Q: What does ML-DD-RSH-CAM give for an oxygen-on-scandium antisite (O(Sc)) in KScH₂As₂O₈ (C2/c) (remark: further charges may be stable)?
A: The acceptor level (0/-) above E_v is 4.29 eV.

Q: What does ML-DD-RSH-CAM give for a fluorine-site vacancy (V(F)) in LiAgF₄ (C2/c) (remark: further charges may be stable)?
A: The acceptor level (0/-) above E_v is 5.49 eV.

Task: estimate the ML-r2SCAN with HSE06 band edges result for lithium on the calcium site (Li(Ca)) in anhydrous calcium sulfate (Cmcm) (remark: further charges may be stable).
Answer: acceptor level (0/-) above E_v 1.69 eV

Q: What does ML-r2SCAN with HSE06 band edges give for iron on the germanium site (Fe(Ge)) in barium tetragermanate (P321) (remark: further charges may be stable)?
A: The acceptor level (0/-) above E_v is 2.46 eV.

Q: What does ML-DFT-HSE06 give for an arsenic-site vacancy (V(As)) in Ag₃Ge₅As₆ (I4̄) (remark: further charges may be stable)?
A: The acceptor level (0/-) above E_v is 0.06 eV.

Q: What does ML-DD-RSH-CAM give for a cesium-site vacancy (V(Cs)) in Cs₂NdTbTe₄ (Pmma) (remark: further charges may be stable; 4f levels left out)?
A: The acceptor level (0/-) above E_v is 0.08 eV.

Task: estimate the ML-DFT-HSE06 result for Ge vacancy in Cu2CdGeS4 (I-42m) (remark: further charges may be stable).
Answer: acceptor level (0/-) above E_v 0.96 eV

Task: estimate the ML-DFT-HSE06 result for niobium on the hafnium site (Nb(Hf)) in Hf₃ZrO₈ (I4̄2m) (remark: further charges may be stable).
Answer: acceptor level (0/-) above E_v 4.40 eV

Task: estimate the ML-r2SCAN with HSE06 band edges result for a gadolinium-site vacancy (V(Gd)) in GdBS₃ (Pna2₁) (remark: further charges may be stable).
Answer: acceptor level (0/-) above E_v 0.97 eV

Q: What does ML-r2SCAN with HSE06 band edges give for scandium on the tin site (Sc(Sn)) in TiSn₇O₁₆ (Immm) (remark: further charges may be stable)?
A: The acceptor level (0/-) above E_v is 0.62 eV.

Task: estimate the ML-DFT-HSE06 result for S on In's site in Sc3InS6 (R3) (remark: further charges may be stable).
Answer: acceptor level (0/-) above E_v 1.04 eV

Q: What does ML-r2SCAN with HSE06 band edges give for nitrogen on the oxygen site (N(O)) in Sr₃MgSnO₆ (R3̄c) (remark: further charges may be stable)?
A: The acceptor level (0/-) above E_v is 2.46 eV.

Q: What does ML-DFT-HSE06 give for iron on the gallium site (Fe(Ga)) in GaAl₃N₄ (Pmn2₁) (remark: further charges may be stable)?
A: The acceptor level (0/-) above E_v is 3.25 eV.

Q: What does ML-r2SCAN with HSE06 band edges give for phosphorus on the chromium site (P(Cr)) in RbCr₅S₈ (C2/m) (remark: further charges may be stable)?
A: The acceptor level (0/-) above E_v is 1.78 eV.

Q: What does ML-r2SCAN with HSE06 band edges give for magnesium on the silicon site (Mg(Si)) in Cu₂ZnSiTe₂S₂ (C2) (remark: further charges may be stable)?
A: The acceptor level (0/-) above E_v is 0.06 eV.

Q: What does ML-r2SCAN with HSE06 band edges give for chlorine on the oxygen site (Cl(O)) in ScAlTeO₆ (P3̄1c) (remark: further charges may be stable)?
A: The acceptor level (0/-) above E_v is 4.07 eV.

Task: estimate the ML-DD-RSH-CAM result for F on S's site in BS (R-3m) (remark: further charges may be stable).
Answer: acceptor level (0/-) above E_v 2.30 eV

Task: estimate the ML-DFT-HSE06 result for niobium on the hafnium site (Nb(Hf)) in BaHfSi₃O₉ (P6̄c2) (remark: further charges may be stable).
Answer: acceptor level (0/-) above E_v 5.29 eV

Task: estimate the ML-DD-RSH-CAM result for a tellurium-on-copper antisite (Te(Cu)) in Cu₃ScTe₃ (R3̄) (remark: further charges may be stable).
Answer: acceptor level (0/-) above E_v 0.35 eV

Task: estimate the ML-DFT-HSE06 result for oxygen on the arsenic site (O(As)) in Ga₇AlAs₈ (F4̄3m) (remark: further charges may be stable).
Answer: acceptor level (0/-) above E_v 0.97 eV

Q: What does ML-DD-RSH-CAM give for potassium on the barium site (K(Ba)) in barium metagermanate (C2/c) (remark: further charges may be stable)?
A: The acceptor level (0/-) above E_v is 2.52 eV.

Task: estimate the ML-r2SCAN+rVV10 with HSE06 band edges result for potassium on the barium site (K(Ba)) in Ba₂SiSe₄ (P2₁/m) (remark: further charges may be stable).
Answer: acceptor level (0/-) above E_v 0.57 eV

Task: estimate the ML-DFT-HSE06 result for aluminum on the silicon site (Al(Si)) in dibarium silicate (Pnma) (remark: further charges may be stable).
Answer: acceptor level (0/-) above E_v 1.00 eV

Q: What does ML-r2SCAN with HSE06 band edges give for a silicon-on-molybdenum antisite (Si(Mo)) in MoSi₁₅F₆₄ (P4̄3m) (remark: further charges may be stable)?
A: The acceptor level (0/-) above E_v is 3.94 eV.